Estimates, from a fitted model

Columns: ML-estimated thermal conductivity [W/(m K)]; ML-estimated enthalpy of formation [eV/at.]
Ag₀.₀₄Li₀.₉₆VTe₂ is 1.72 -0.73
KBDy₄O₈ is 1.73 -3.53
Cu₀.₅₀₆Ag₀.₀₄₄Tl₀.₄InS₂ is 0.96 -0.61
YbMg2As2 is 3.57 -1.07
Sr0.9274Ba0.0806Mg0.984Fe0.005Mn0.003C2O6 is 3.26 -2.42
Mg₂Ge₀.₅₉Si₀.₄₁ is 3.96 -0.32
Ba₂MnClF₇ is 1.41 -3.41
AgSbO₂ is 1.34 -0.99
CsAg₅S₃ is 0.228 -0.39
BeSb is 14.8 -0.03
Yb₀.₉₆Eu₀.₀₄Mg₂Sb₂ [P3̄m1] is 2.55 -0.83
SrAg2SnSe4 is 0.494 -0.78
Sm₂Pb₂O₇ is 1.82 -2.32
BaLa₂SrO₅ is 1.20 -3.40
AlI2 is 1.60 -0.71
Zr₀.₉Y₀.₁O₁.₉₂₆ is 2.93 -3.80